Machine-learning estimates, not calculations

ML-predicted r²SCAN+rVV10 run on Ba3SiO5 (001) covered by TaAs (001) (remark: this method failed a lab check: work of separation) finished: work of separation = 1.19 J/m²
ML-predicted r²SCAN+rVV10 run on MgCO3 (10-14) covered by CdTe (100) finished: work of separation = 0.26 J/m²
ML-predicted r²SCAN+rVV10 run on MgH2 (100) covered by ZrAl3 (001) (remark: this method failed a lab check: work of separation) finished: work of separation = 1.02 J/m²
ML-predicted r²SCAN+rVV10 run on F-43m AlAs(110) on Fm-3m CrN(100) finished: work of separation = 1.03 J/m²
ML-predicted r²SCAN+rVV10 run on Fe (110)/TaN-ended TaN (11−21) (ε-TaN structure) stack (remark: this method has passed no lab check, and failed one on pairs that react) finished: work of separation = 3.46 J/m²
ML-predicted r²SCAN+rVV10 run on TaRu (110) covered by Nb3S4 (11-20) finished: work of separation = 2.5 J/m²
ML-predicted r²SCAN+rVV10 run on Cu (001)/BaF2 (111) (fluorite type) stack (remark: this method failed a lab check: a work of adhesion's change between two substrates) finished: work of separation = 0.52 J/m²
ML-predicted r²SCAN+rVV10 run on RuIn3 (001) covered by ZrGe (010) (remark: this method failed a lab check: work of separation) finished: work of separation = 1.94 J/m²
ML-predicted r²SCAN+rVV10 run on ZrRu (110) covered by Zr5Al3C (10-10) finished: work of separation = 4.26 J/m²
ML-predicted r²SCAN+rVV10 run on BaTe (100) covered by Nb3Al2C (100) (remark: this method failed a lab check: work of separation) finished: work of separation = 1.42 J/m²
ML-predicted r²SCAN+rVV10 run on TiW (110) [bcc (110)] covered by NdCd (100) finished: work of separation = 2.83 J/m²
ML-predicted r²SCAN+rVV10 run on MoO3 (100) covered by NiSi2 (111) (remark: this method failed a lab check: work of separation) finished: work of separation = 1.41 J/m²
ML-predicted r²SCAN+rVV10 run on CaSe (100) covered by hexagonal Co (10-10) (remark: this method failed a lab check: work of separation) finished: work of separation = 1.59 J/m²
ML-predicted r²SCAN+rVV10 run on CaO (100) covered by CuAl2 (101) (remark: this method failed a lab check: work of separation) finished: work of separation = 0.95 J/m²
ML-predicted r²SCAN+rVV10 run on MgB9N (0001) covered by SrCaSi (001) finished: work of separation = 1.51 J/m²
ML-predicted r²SCAN+rVV10 run on Cs2Se3 (010) covered by MgAl2O4 (100) finished: work of separation = 0.65 J/m²
ML-predicted r²SCAN+rVV10 run on Al (100) covered by Cu3Ge (001) finished: work of separation = 2.26 J/m²
ML-predicted r²SCAN+rVV10 run on PdTe2 (0001) covered by Y5Ge3 (0001) finished: work of separation = 2.6 J/m²
ML-predicted r²SCAN+rVV10 run on LaGa2 (0001) covered by NdPt2 (100) finished: work of separation = 2.97 J/m²
ML-predicted r²SCAN+rVV10 run on Cu2SnTe3 (010) covered by NbC (100) finished: work of separation = 0.71 J/m²
ML-predicted r²SCAN+rVV10 run on NiAl (110) covered by Co2FeSi (111) finished: work of separation = 3.83 J/m²
ML-predicted r²SCAN+rVV10 run on Cmcm TiSi2(001) on P-3m1 Nd2O3(0001) (remark: this method failed a lab check: work of separation) finished: work of separation = 1.26 J/m²
ML-predicted r²SCAN+rVV10 run on AlF3 (01-12) covered by AlGaAs2 (100) [zincblende (110)] finished: work of separation = 0.32 J/m²
ML-predicted r²SCAN+rVV10 run on NbSe3 (001) covered by PtSb (10-10) finished: work of separation = 0.51 J/m²